Machine-learning estimates, not calculations

formula, functional, remark, result
film of NbGa3 (001) on tetragonal YSi2 (001), estimated r2SCAN+rVV10, -, interface separation energy 3.56 J/m2
film of Co2MnSi (111) on Co2AlSi2 (0001), estimated r2SCAN+rVV10, -, interface separation energy 5.46 J/m2
film of FePt (100) on InGaN2 (010) [wurtzite (10-10)], estimated r2SCAN+rVV10, this method failed a lab check: work of separation, interface separation energy 2.43 J/m2
film of Cu2SiS3 (010) on FeSi (110), estimated r2SCAN+rVV10, -, interface separation energy 1.48 J/m2
film of CuS (0001) on Pd2Si (0001), estimated r2SCAN+rVV10, -, interface separation energy 1.81 J/m2
film of TaTe4 (100) on ZrRu (110), estimated r2SCAN+rVV10, -, interface separation energy 1.87 J/m2
film of Sb (0001) on Ti3B4 (001), estimated r2SCAN+rVV10, -, interface separation energy 1.57 J/m2
F-43m ScPdSb(100) on F-43m ZnTe(100), estimated r2SCAN+rVV10, -, interface separation energy 1.32 J/m2
film of CuAl2 (110) on NbB (001), estimated r2SCAN+rVV10, -, interface separation energy 4.08 J/m2
film of YB6 (110) on Cu2ZnSiTe4 (110), estimated r2SCAN+rVV10, this method failed a lab check: work of separation, interface separation energy 1.36 J/m2
film of FePt (101) on tetragonal ZrO2 (101), estimated r2SCAN+rVV10, this method failed a lab check: work of separation, interface separation energy 1.24 J/m2
P63/mmc Zr2InN(0001) on Pm-3m Ni3Ge(110), estimated r2SCAN+rVV10, -, interface separation energy 4.81 J/m2
film of Ag (100) on Sr (10-11), estimated r2SCAN+rVV10, -, interface separation energy 1.53 J/m2
TiB (101)/Ga (010) interface, estimated r2SCAN+rVV10, "this method has passed no lab check, and failed one on pairs that react", work of interfacial separation per unit area 2.93 J/m2
film of ZrTe (10-10) on NbAs (001), estimated r2SCAN+rVV10, -, interface separation energy 2.23 J/m2
Sn-terminated Ti2SnC (0001)/Cd (0001) interface, estimated r2SCAN+rVV10, "this method has passed no lab check, and failed one on pairs that react", work of interfacial separation per unit area 1.18 J/m2
film of Bi2MgO6 (110) on Pb3O4 (100), estimated r2SCAN+rVV10, -, interface separation energy 0.95 J/m2
MoN (10−10)/Nb (110) interface, estimated r2SCAN+rVV10, "this method has passed no lab check, and failed one on pairs that react", work of interfacial separation per unit area 4.16 J/m2
film of SrNbO3 (101) on Cu3NbSe4 (100), estimated r2SCAN+rVV10, this method failed a lab check: work of separation, interface separation energy 1.56 J/m2
baddeleyite-type HfO2 (111)/Zn (0001) interface, estimated r2SCAN+rVV10, this method failed a lab check: a work of adhesion's change between two substrates, work of interfacial separation per unit area 0.55 J/m2
film of Cu2HgSiS4 (110) on TbVO4 (110), estimated r2SCAN+rVV10, -, interface separation energy 0.52 J/m2
Os(0001) on MoO2(010) (tugarinovite structure), estimated r2SCAN+rVV10, "this method has passed no lab check, and failed one on pairs that react", work of interfacial separation per unit area 2.1 J/m2
film of monoclinic Ga2O3 (100) on Zn2SnO4 (001) [spinel (100)], estimated r2SCAN+rVV10, -, interface separation energy 2.25 J/m2
film of CuMnAs (100) on cubic CdSe (100), estimated r2SCAN+rVV10, this method failed a lab check: work of separation, interface separation energy 1.19 J/m2
film of Ta2C (0001) on Hf2Ge (211), estimated r2SCAN+rVV10, -, interface separation energy 4.56 J/m2
Fm-3m NaCl(110) on P21/c Ca3WO6(10-1), estimated r2SCAN+rVV10, -, interface separation energy 1.09 J/m2
P21/m Nb2Se3(10-1) on R-3m RbTmS2(0001), estimated r2SCAN+rVV10, this method failed a lab check: work of separation, interface separation energy 0.27 J/m2
film of MoB2 (10-11) on MgV2O6 (10-1), estimated r2SCAN+rVV10, this method failed a lab check: work of separation, interface separation energy 2.01 J/m2
film of Y4C5 (100) on MnIr (110), estimated r2SCAN+rVV10, -, interface separation energy 2.42 J/m2
film of Ir3Si (110) on AlB2-type YSi2 (11-20), estimated r2SCAN+rVV10, -, interface separation energy 4.66 J/m2
Y2SiO5 (001)/Ag (111) interface, estimated r2SCAN+rVV10, this method failed a lab check: a work of adhesion's change between two substrates, work of interfacial separation per unit area 0.74 J/m2
Li2O (111)/Sr (111) interface, estimated r2SCAN+rVV10, this method failed a lab check: a work of adhesion's change between two substrates, work of interfacial separation per unit area 0.27 J/m2